Rough figures, taken from calculations and perturbed at random.

For an AlAs/ZnSTe (Te content 31.25%) heterostructure grown on GaAs(110) (remark: this method failed a lab check: barrier for electrons), the conduction band offset (ZnS0.6875Te0.3125 relative to AlAs) at the approximate HSE06+SOC level of theory is -0.23 eV.
Evaluating the conduction band offset (BaTiO3 relative to CaZrO3) for a CaZrO3/BaTiO3 heterostructure grown on KTaO3(001) (remark: this method failed a lab check: barrier for electrons) with approximate dielectric-dependent hybrid+SOC gives -2.26 eV.
In the approximate HSE06+SOC description of a Zn0.6875Mg0.3125S0.125Se0.875/Zn0.625Cd0.375S0.8125Se0.1875 heterostructure grown on ZnSe(110), the conduction band offset (Zn0.625Cd0.375S0.8125Se0.1875 relative to Zn0.6875Mg0.3125S0.125Se0.875) is -0.55 eV.
[approximate HSE06+SOC] The conduction band offset (MgS0.375Se0.625 relative to Zn0.75Cd0.25Se0.6875Te0.3125) for a Zn0.75Cd0.25Se0.6875Te0.3125/MgSSe (Se content 62.5%) heterostructure grown on InP(110) is about 0.7 eV.
The approximate HSE06+SOC value of the conduction band offset (AlAs0.8125P0.1875 relative to Al0.1875Ga0.8125As) for an AlGaAs (Al content 18.75%)/AlAsP (P content 18.75%) heterostructure grown on AlAs0.8125P0.1875(001) is 0.01 eV.
With exchange and correlation described by approximate dielectric-dependent hybrid+SOC, the conduction band offset (KNbO3 relative to SrHfO3) for a SrHfO3/KNbO3 heterostructure grown on KNbO3(001) (remark: this method failed a lab check: barrier for electrons) is -3.4 eV.
